Estimated by a model fitted to DFT

Formula	Functional	Remark	Work of separation [J/m²]
interface between La(001) and CeO$_2$(111) (fluorite type)	ML-r²SCAN+rVV10	this method failed a lab check: a work of adhesion's change between two substrates	2.35
BaMoO$_3$(110) (Pm$\bar{3}$m)/NaCl(100) (Fm$\bar{3}$m) interface	ML-r²SCAN+rVV10	this method failed a lab check: work of separation	0.55
TaNi$_2$(110) (I4/mmm)/Sr$_2$NI(10$\bar{1}$4) (R$\bar{3}$m) interface	ML-r²SCAN+rVV10	this method failed a lab check: work of separation	1.49
TiTe$_2$(0001) (P$\bar{3}$m1)/Pd(111) (Fm$\bar{3}$m) interface	ML-r²SCAN+rVV10	-	1.68
F-43m GaN(110) on Cc Cu2SiSe3(010)	ML-r²SCAN+rVV10	-	1.17
interface between Pd(001) and LiYF$_4$(101) (scheelite type)	ML-r²SCAN+rVV10	this method failed a lab check: a work of adhesion's change between two substrates	0.53
Cmcm TiSi2(010) on Fm-3m Co(100)	ML-r²SCAN+rVV10	-	5.81
LaAlO$_3$(10$\bar{1}$4) (R$\bar{3}$c)/InSb(110) (F$\bar{4}$3m) interface	ML-r²SCAN+rVV10	-	0.71
P63/mcm Ta5N6(10-10) on P21/m Nb2Se3(10-1)	ML-r²SCAN+rVV10	-	1.79
W(110) (Im$\bar{3}$m)/CoF$_2$(100) (P4$_2$/mnm) interface	ML-r²SCAN+rVV10	this method failed a lab check: work of separation	2.02
Ir$_2$Si(100) (Pnma)/Ru$_2$Si(001) (Pnma) interface	ML-r²SCAN+rVV10	-	4.49
Ccce AuSn4(010) on Fm-3m SnTe(110)	ML-r²SCAN+rVV10	this method failed a lab check: work of separation	0.55
interface between Ti(0001) and B-terminated YB$_2$(0001) (aluminium diboride type)	ML-r²SCAN+rVV10	this method has passed no lab check, and failed one on pairs that react	6.97
interface between Tl(0001) and TiB(101) (FeB type)	ML-r²SCAN+rVV10	this method has passed no lab check, and failed one on pairs that react	1.77
ZrSi$_2$(010) (Cmcm)/ScB$_2$(0001) (P6/mmm) interface	ML-r²SCAN+rVV10	-	4.55
PdGe(111) (Pnma)/La$_2$Pd$_2$O$_5$(100) (P4$_2$/m) interface	ML-r²SCAN+rVV10	this method failed a lab check: work of separation	1.34
Zr$_2$Se(010) (Pnnm)/TmNiSb(110) (F$\bar{4}$3m) interface	ML-r²SCAN+rVV10	this method failed a lab check: work of separation	2.27
NbRh$_3$(100) (Pm$\bar{3}$m)/CaZnF$_4$(001) (I4$_1$/a) interface	ML-r²SCAN+rVV10	this method failed a lab check: work of separation	1.76
Ba$_3$SnO(110) (Pm$\bar{3}$m)/CuInS$_2$(110) (I$\bar{4}$2d) interface	ML-r²SCAN+rVV10	this method failed a lab check: work of separation	1.36
Ti$_2$AlC(0001) (P6$_3$/mmc)/PdSi(101) (Pnma) interface	ML-r²SCAN+rVV10	-	4.02
Fddd TiSi2(111) on I4/mmm WSi2(001)	ML-r²SCAN+rVV10	-	2.8
P63/mmc Cd(10-10) on Pm-3m VIr3(111)	ML-r²SCAN+rVV10	-	2.84
Ca(001) on Al-ended Nb2AlC(0001) (211 MAX structure)	ML-r²SCAN+rVV10	this method has passed no lab check, and failed one on pairs that react	1.77
ScAuSn(100) (F$\bar{4}$3m)/RuS$_2$(100) (Pa$\bar{3}$) interface	ML-r²SCAN+rVV10	-	1.22
I41md TaAs(103) on Fm-3m AgBr(100)	ML-r²SCAN+rVV10	this method failed a lab check: work of separation	0.75
Fm-3m Ac(100) on R-3 Ba2BiSbO6(01-12)	ML-r²SCAN+rVV10	this method failed a lab check: work of separation	1.01
Cu$_3$Al(001) (Pmmn)/ZnSnF$_6$(01$\bar{1}$2) (R$\bar{3}$) interface	ML-r²SCAN+rVV10	this method failed a lab check: work of separation	0.65
Ti$_3$SiC$_2$(10$\bar{1}$2) (P6$_3$/mmc)/IrGe$_4$(10$\bar{1}$1) (P3$_1$21) interface	ML-r²SCAN+rVV10	-	2.23
P21212 Pd7Se4(010) on Pa-3 MgTe2(100)	ML-r²SCAN+rVV10	this method failed a lab check: work of separation	1.21
TaSb$_2$(20$\bar{1}$) (C2/m)/Co$_2$MnGe(100) (Fm$\bar{3}$m) interface	ML-r²SCAN+rVV10	-	2.87
Al(110) (Fm$\bar{3}$m)/PdTe$_2$(0001) (P$\bar{3}$m1) interface	ML-r²SCAN+rVV10	-	1.08
Ta(100) (Im$\bar{3}$m)/GaN(110) (F$\bar{4}$3m) interface	ML-r²SCAN+rVV10	this method failed a lab check: work of separation	3.06